Machine-learning estimates, not calculations

According to ML-estimated r²SCAN+rVV10, AlN(10−10) with a Pb(001) overlayer (remark: this method failed its lab check) has a work of separation of 0.95 J/m². According to ML-estimated r²SCAN+rVV10, a film of Fm-3m MgS(100) on Pm-3m SrZrO3(100) has a work of separation of 0.94 J/m². At the ML-estimated r²SCAN+rVV10 level, C2/m SrBi2O4(100) on Pm-3m KMgF3(100) shows a work of separation of 0.32 J/m². At the ML-estimated r²SCAN+rVV10 level, a film of Aea2 Si2CN4(100) on P21/m TiS3(001) shows a work of separation of 0.29 J/m². According to ML-estimated r²SCAN+rVV10, a film of Pm-3m ScPd3(110) on Ibam Ti6Ge5(011) has a work of separation of 3.75 J/m². According to ML-estimated r²SCAN+rVV10, a film of P21212 Pd7Se4(010) on P-6m2 WC(10-10) has a work of separation of 2.53 J/m². According to ML-estimated r²SCAN+rVV10, a film of P21 Te2O5(001) on P-31m SrSb2O6(10-11) has a work of separation of 0.94 J/m². According to ML-estimated r²SCAN+rVV10, a film of P21212 Pd7Se4(110) on R-3m RbDyO2(10-11) (remark: this method failed a lab check: work of separation) has a work of separation of 0.9 J/m². According to ML-estimated r²SCAN+rVV10, a film of P-6m2 ZrTe(11-20) on P-62m Pd2Si(0001) has a work of separation of 2.28 J/m². At the ML-estimated r²SCAN+rVV10 level, a film of Pm-3m TbHg(110) on Im-3m Nb(110) shows a work of separation of 2.91 J/m². According to ML-estimated r²SCAN+rVV10, a film of P4/mmm TiAl(001) on F-43m NiMnSb(110) has a work of separation of 3.68 J/m². According to ML-estimated r²SCAN+rVV10, a film of I4/mmm In(110) on Pnma TiSi(001) has a work of separation of 1.69 J/m².